Machine-learning estimates for real and hypothetical materials

ML-r²SCAN predicts that Mg3In2Ga9Fe3 (No. 129) has a formation energy per atom of -0.02 eV/atom.
ML-r2SCAN+rVV10 with HSE06 band edges predicts that P-6m2 MoP(10-10)/P2_1/c SrNb2O6(010) (remark: this method failed a lab check) has a barrier height ΦBn of 0.71 eV.
ML-r2SCAN with HSE06 band edges gives the point defect Si_Cu in Cu2SiBrS2 (No. 44) (remark: further charges may be stable) a charge-state transition level (+/0) referenced to the VBM of 1.19 eV.
ML-r2SCAN+rVV10 gives a film of I-4 Zr3Te(100) on P4_132 Mo3Al2C(110) (remark: this method failed a lab check) a work of interfacial separation of 3.77 J m⁻².
ML-r2SCAN+rVV10 with HSE06 band edges predicts that P4/mmm NbIr(100)/Fd-3m C(110) (remark: this method failed a lab check) has a barrier height ΦBn of 4.30 eV.
ML-r2SCAN with HSE06's shift gives a-SiNTe (atomic ratio Si:N:Te = 22:38:40) (remark: a learned potential made the glass; this method failed a lab check) a predicted Tauc optical gap of 1.33 eV.
ML-r2SCAN+rVV10 with HSE06 band edges predicts that R-3m PtCoO2(0001) on Pbcn MgTe2O5(010) (remark: this method failed a lab check) has a barrier height ΦBn of 2.28 eV.
ML-r2SCAN with HSE06 band edges predicts that the point defect Mg_Na in Na3AgO2 (No. 72) (remark: further charges may be stable) has a charge-state transition level (+/0) referenced to the VBM of 2.03 eV.
ML-r2SCAN+rVV10 predicts that Sr2SeCl2 (P-3m1) has a formation energy per atom of -2.71 eV/atom.
ML-HSE06 predicts that CaReO3 (No. 62) has a me* of 0.95 m_0.
ML-r²SCAN predicts that Au2RuO5 (No. 2) has a plasma frequency of 1.11 eV.
ML-r2SCAN, quasi-harmonic to first order gives In2AlN3 (Cmc21) a mean linear thermal expansion coefficient at 300 K from r2SCAN of 3.9 10⁻⁶/K.
ML-r²SCAN gives the a-HfO2/crystalline Fe interface (remark: a learned potential made the glass; this method failed a lab check) an effective work function (EWF) of 4.32 eV.
ML-r2SCAN+rVV10 gives R-3m PtCoO2(0001) on I4mm Pb2ZrTiO6(100) [perovskite (110)], fit 2 (remark: this method failed a lab check) a work of interfacial separation of 3.20 J m⁻².
ML-r2SCAN+rVV10 predicts that a-Zn22.8In17.1Si3.9O56.2 (remark: a learned potential made the glass) has an E-modulus of 97 GPa.
ML-r2SCAN+rVV10 with HSE06 band edges gives F-43m ZnSe(111)A on top of I4_1/a NbO2(100) a valence-band offset (ZnSe minus NbO2) of -0.36 eV.